{"compound": "LaAl₀.₇₅Sc₀.₂₅O₃/KTaO₃ heterojunction grown on Ba₀.₅Sr₀.₅TiO₃(001)", "method": "an ML model of a dielectric-dependent hybrid + SOC", "remark": "this method failed a lab check", "CBM of KTaO₃ relative to LaAl₀.₇₅Sc₀.₂₅O₃ [eV]": -2.37}
{"compound": "amorphous aluminum silicon oxynitride (Al₀.₆₈Si₀.₃₂O₀.₆₆₄N₀.₆₆₄)", "method": "ML-r2SCAN+rVV10", "remark": "a learned potential made the glass", "Young's modulus [GPa]": 192}
{"compound": "CsKSe₂", "space_group": "Pmmn, #59", "system": "K vacancy diffusion, ion charge: 1, path: the easiest", "method": "ML-HSE06 on a learned potential's paths", "barrier height for migration [eV]": 0.42}
{"compound": "Zr₂Cu₁₂Mo₇O₂₇", "space_group": "I4/mmm, #139", "method": "ML-r²SCAN", "direction-averaged phonon thermal conductivity of the isotopically pure crystal at 300 K from the Boltzmann transport equation with r2SCAN [W m-1 K-1]": 2.11}
{"compound": "VF₃", "space_group": "P2₁/c, #14", "method": "ML-r2SCAN+U", "ΔE_f [eV atom⁻¹]": -3.19}
{"compound": "Sr₅RhPd₄", "space_group": "P4/mmm, #123", "method": "ML-r²SCAN", "incompressibility [GPa]": 49.2}
{"compound": "Sr₂Ca₂TiSiO₈", "space_group": "P1̄, #2", "system": "Li interstitial (Liᵢ)", "method": "an ML model of the study of a defect (r2SCAN, against HSE06's band edges, with one trapped carrier's self-interaction removed)", "remark": "further charges may be stable", "defect formation energy (DFE) with E_F at the center of the band gap, under defect-favoring growth conditions [eV]": -0.33}
{"compound": "Nb₃Ga₂/CdS (101̄0)", "method": "ML-r2SCAN with HSE06 band edges", "remark": "this method failed a lab check", "n-type SBH [eV]": 0.15}
{"compound": "Ti₀.₈Sc₀.₂O₁.₃₈N₀.₃₅/ML WSe₂ stack", "method": "ML-r2SCAN with hybrid band edges", "remark": "a learned potential made the glass; this method failed a lab check", "conduction-edge offset (barrier for electrons) [eV]": -0.12}
{"compound": "Ru2PdPt9", "space_group": "P4/mmm", "method": "ML-r²SCAN", "G [GPa]": 85}
{"compound": "NaZr₅Te₁₀", "space_group": "P1̄, #2", "method": "ML-r2SCAN+rVV10", "ΔE_f [eV atom⁻¹]": -1.07}
{"compound": "Si₂N₂O (110)/CoAl (110) interface", "method": "ML-r2SCAN+rVV10", "remark": "this method failed a lab check", "interfacial work of separation [J/m²]": 1.95}